Calculated results with some random noise added

compound & symmetry & system & functional & remark & result \\
\hline
wurtzite AlN & P63mc & Si on Al's site next to Ti on Al's site & approximate hybrid DFT (HSE06) & at or just beyond a band edge in HSE06 & (-/2-) level's depth below the conduction band minimum 0.73 eV \\
monoclinic HfO$_{2}$ & - & $\mathrm{Mg_{Hf}}$-$\mathrm{Si_{Hf}}$ associate & approximate hybrid DFT (HSE06) & some electrons of Mg_Hf–Si_Hf(-4) may be the host's own; Mg_Hf–Si_Hf(-4) may not be converged; some electrons of Si_Hf(-2) may be the host's own & pairing energy for ($\mathrm{Mg_{Hf}}$–$\mathrm{Si_{Hf}}$)[4-] from $\mathrm{Mg_{Hf}}$[2-] + $\mathrm{Si_{Hf}}$[2-] (positive if bound) -0.11 eV \\
4H-SiC & P6$_{3}$mc, hexagonal & $\mathrm{Cl_{C}}$-$\mathrm{Si_{C}}$ associate & approximate hybrid DFT (HSE06) & - & pairing energy for ($\mathrm{Cl_{C}}$–$\mathrm{Si_{C}}$)[2+] from $\mathrm{Cl_{C}}$[2+] + $\mathrm{Si_{C}}$[0] (positive if bound) -0.15 eV \\
α-Al$_{2}$O$_{3}$ & - & $\mathrm{N_{O}}$-$\mathrm{N_{O}}$ associate & approximate hybrid DFT (HSE06) & the host may rearrange around N_O–N_O(+3) & pairing energy for ($\mathrm{N_{O}}$–$\mathrm{N_{O}}$)[3+] from $\mathrm{N_{O}}$[+] + $\mathrm{N_{O}}$[2+] (positive if bound) 3.05 eV \\